Estimated by a model fitted to DFT

formula & theory & remark & work of separation [J/m²] \\
\hline
Ti2AlN(0001) [P63/mmc] deposited on diniobium carbide (100) [Pnma] & ML-predicted r2SCAN+rVV10 & - & 3.62 \\
niobium diarsenide (001) [C2/m] deposited on Hf3AlN(001) [Cmcm] & ML-predicted r2SCAN+rVV10 & - & 3.26 \\
thulium(0001) [P63/mmc] deposited on PtIn2(110) [Fm-3m] & ML-predicted r2SCAN+rVV10 & - & 2.93 \\
Zr3AlN(001) [Cmcm] deposited on beryllium telluride (110) [F-43m] & ML-predicted r2SCAN+rVV10 & this method failed a lab check: work of separation & 1.26 \\
Pm-3m LaSn3(111) on P63mc ZnO(0001)A & ML-predicted r2SCAN+rVV10 & this method failed a lab check: work of separation & 2.54 \\
manganese arsenide (10-10) [P63/mmc] deposited on gallium arsenide (100) [F-43m] & ML-predicted r2SCAN+rVV10 & this method failed a lab check: work of separation & 1.51 \\
Fm-3m Na2S(110) on Pnma LaInO3(100) & ML-predicted r2SCAN+rVV10 & - & 0.83 \\
P63/mmc Tl(10-10) on Cmcm NiB(010) & ML-predicted r2SCAN+rVV10 & - & 1.64 \\
Hf3Si2(100) [P4/mbm] deposited on Ba2ZnSb2(010) [Ibam] & ML-predicted r2SCAN+rVV10 & this method failed a lab check: work of separation & 1.57 \\
Pa-3 CuS2(100) on C2/m Ni3Sn4(001) & ML-predicted r2SCAN+rVV10 & - & 1.25 \\
PtAl(110) [P213] deposited on copper indium oxide (11-20) [R-3m] & ML-predicted r2SCAN+rVV10 & this method failed a lab check: work of separation & 2.43 \\
praseodymium dihydride (111) [Fm-3m] deposited on Bi4Se3(0001) [R-3m] & ML-predicted r2SCAN+rVV10 & - & 1.18 \\
CoPt(001) [P4/mmm] deposited on thallium bismuth telluride (01-12) [R-3m] & ML-predicted r2SCAN+rVV10 & this method failed a lab check: work of separation & 2.22 \\
barium(110) coating on fluorite-type ceria(110) & ML-predicted r2SCAN+rVV10 & this method failed a lab check: a work of adhesion's change between two substrates & 1.91 \\
ZrPtGe(001) [Pnma] deposited on ruthenium diboride (100) [Pmmn] & ML-predicted r2SCAN+rVV10 & - & 3.55 \\
cesium fluoride (110) [Fm-3m] deposited on cobalt chromite (110) [Fd-3m] & ML-predicted r2SCAN+rVV10 & - & 0.89 \\
zirconium disilicide (001) [Cmcm] deposited on calcium cyanamide (01-12) [R-3m] & ML-predicted r2SCAN+rVV10 & this method failed a lab check: work of separation & 0.89 \\
Pt3Te4(0001) [R-3m] deposited on zirconium monosilicide (001) [Cmcm] & ML-predicted r2SCAN+rVV10 & - & 1.35 \\
Pm-3n Mo3Ge(100) on P42/mnm TaO2(100) & ML-predicted r2SCAN+rVV10 & - & 2.49 \\
technetium(10-10) [P63/mmc] deposited on MgAs4(100) [P41212] & ML-predicted r2SCAN+rVV10 & this method failed a lab check: work of separation & 2.34 \\
rhodium silicide (100) [P213] deposited on sodium iodide (100) [Fm-3m] & ML-predicted r2SCAN+rVV10 & this method failed a lab check: work of separation & 0.7 \\
YZn(110) [Pm-3m] deposited on SrCu2O2(100) [I41/amd] & ML-predicted r2SCAN+rVV10 & this method failed a lab check: work of separation & 2.04 \\
calcium(110) [Fm-3m] deposited on yttrium disilicate (110) [C2/m] & ML-predicted r2SCAN+rVV10 & this method failed a lab check: work of separation & 0.99 \\
Fm-3m Pb(100) on P4/mmm TiAl(101) & ML-predicted r2SCAN+rVV10 & - & 1.75 \\